In place of calculations or measurements, all entries below give a machine-learned model's estimate of what the named method would yield. Some random noise has been added.

We consider the Zn_In substitutional defect adjacent to a vacancy on the As sublattice in InGaAs2 (P-4m2), for which the ML-predicted HSE06 pair dissociation energy (energy needed to split the neutral pair into isolated neutral defects) is 0.7 eV.
In the case of one B atom adsorbed on the sheet and the W vacancy side by side in monolayer WSe2 (remark: all defects neutral), the pairwise binding energy from ML-predicted HSE06 is 3.4 eV.
Based on ML-predicted HSE06, the pair binding energy (energy of the isolated neutral defects minus that of the neutral pair) for Au at an interstitial site with Sn occupying one Hf site as its nearest neighbour in polar orthorhombic HfO2 is estimated at 0.60 eV.
Next is one P atom in place of a host Se atom and the Hf adatom in adjacent positions in the monolayer WSe2 lattice (remark: all defects neutral), where ML-predicted HSE06 puts the binding energy at about 0.9 eV.
Note that the ML-predicted HSE06 binding energy (neutral pair relative to its separate neutral parts, positive if bound) for a single Cl atom replacing Sb adjacent to the Ge-on-Ga substitution in GaSb is 0.7 eV.
With the ML-predicted HSE06 functional, the binding energy (neutral pair relative to its separate neutral parts, positive if bound) for an empty O lattice site in rhombohedral LaAlO3 after capturing the Ta_i defect works out to 2.4 eV.
